{"formula": "orthorhombic ZnAlAsS", "sg": "I2_12_12_1, no. 24", "case": "neutral v_Zn center, Zn-rich", "xc": "ML-r2SCAN+rVV10", "formation energy E_f [eV]": 2.9}
{"formula": "monoclinic NaCu2O4", "sg": "P2/c, no. 13", "xc": "ML-r²SCAN", "effective mass of a hole (m*h) [m_0]": 6}
{"formula": "orthorhombic Zn7O2(AsO6)(AsO4)", "sg": "Imma, no. 74", "xc": "ML-r²SCAN", "effective mass of a hole (m*h) [m_0]": 1.8}
{"formula": "cubic Gd2RuCd", "sg": "Fm-3m, no. 225", "case": "(1 1 1) slab", "xc": "ML-RPBE", "COOH adsorption energy (RPBE) [eV]": -1.9}
{"formula": "triclinic ZnGeC8O8N12Li20Cl4", "sg": "P-1, no. 2", "xc": "ML-HSE06+D3", "predicted VBM–CBM gap [eV]": 5.4}
{"formula": "monoclinic Mg24InGa14N31", "sg": "P2_1/m, no. 11", "xc": "ML-HSE", "ε∞": 4.9}
{"formula": "hexagonal KGaAl2SnP4", "sg": "P6_3mc, no. 186", "case": "(10-10) slab", "xc": "ML-r2SCAN+rVV10", "E_vac − E_VBM [eV]": 4.1}
{"formula": "rocksalt HoN", "xc": "ML-r²SCAN", "total (electronic + ionic) dielectric constant": 90}
{"formula": "tetragonal V2RhPt9", "sg": "P4/mmm, no. 123", "case": "neutral Va_V center, V-rich", "xc": "ML-r²SCAN", "formation energy E_f [eV]": 2.3}
{"formula": "SrZn2P2", "sg": "P-3m1", "case": "Zn vacancy", "xc": "ML-r2SCAN with HSE06 band edges", "remark": "further charges may be stable", "acceptor level (0/-) above Ev [eV]": 0.0}
{"formula": "Ce2Zn4Cu2P3", "sg": "P3m1", "xc": "ML-r²SCAN", "predicted VBM–CBM gap [eV]": 0.0}
{"formula": "amorphous Ga17Ge27S56", "xc": "an ML model of a learned potential", "mass density [g/cc]": 3.4}
{"formula": "Y3ThSi2Se2", "sg": "R3m", "case": "(11-20) surface", "xc": "an ML model of the study of adsorption in HSE06+D4 (starting from r2SCAN's structures)", "nitrogen adsorption energy E_ads at the HSE06-D4 level [eV]": -1.7}
{"formula": "trigonal EuF3", "sg": "P-3c1, no. 165", "case": "(10-10) slab", "xc": "ML-r²SCAN", "surface energy γ [J m⁻²]": 0.6}
{"formula": "monoclinic Co2AlRh2", "sg": "C2/m, no. 12", "case": "(0 1 1) slab", "xc": "ML-RPBE", "hydrogen adsorption energy calculated with the RPBE functional [eV]": -0.4}
{"formula": "monolayer phosphorene on Sn(100)", "xc": "ML-r2SCAN+rVV10 with HSE06 band edges", "remark": "this method failed a lab check", "electron Schottky barrier [eV]": 0.4}
{"formula": "junction between β-Al0.75Y0.25ScO3 and β-(In0.125Ga0.875)2O3 (substrate: β-Ga2O3(010))", "xc": "an ML model of a dielectric-dependent hybrid+SOC", "remark": "this method failed a lab check", "VBO (β-Al0.75Y0.25ScO3 relative to β-In0.25Ga1.75O3) [eV]": 0.1}
{"formula": "cubic ScIr2In", "sg": "Fm-3m, no. 225", "xc": "ML-r²SCAN", "ωp [eV]": 2.2}
{"formula": "BaTiO3/BiAl0.25Sc0.75O3 on K0.5Na0.5Ta0.25Nb0.75O3(001)", "xc": "an ML model of a dielectric-dependent hybrid+SOC", "remark": "this method failed a lab check", "CBO (BiAl0.25Sc0.75O3 relative to BaTiO3) [eV]": 0.9}
{"formula": "Ti4P3 on SiGe(110)", "xc": "ML-r2SCAN with HSE06 band edges", "remark": "this method failed a lab check", "electron Schottky barrier [eV]": 0.6}
{"formula": "tetragonal Cs2KYH4F2", "sg": "I4/mmm, no. 139", "case": "(1 0 1) slab, from the bulk band edges", "xc": "ML-r2SCAN+rVV10", "E_vac − E_VBM [eV]": 3.7}
{"formula": "orthorhombic BaSc2Te4", "sg": "Pnma, no. 62", "xc": "ML-r2SCAN and r2SCAN+rVV10", "total (electronic + ionic) dielectric constant": 18}
{"formula": "Na2HfSi2O7", "sg": "P-1", "case": "Sn on Si's site", "xc": "ML-r2SCAN with HSE06 band edges", "remark": "further charges may be stable", "acceptor level (0/-) above Ev [eV]": 5.2}
{"formula": "α-AlAsO4(0001) covered by rhombohedral NiS(11-20)", "xc": "ML-r2SCAN+rVV10 with HSE06 band edges", "remark": "this method failed a lab check", "electron Schottky barrier [eV]": 2.5}